ML estimates for possibly hypothetical materials

Calculations on a-Al23Ca11.5Zr6.6O59 with ML-r²SCAN+rVV10 (remark: a learned potential made the glass) yield a formation energy of -3.34 eV atom⁻¹.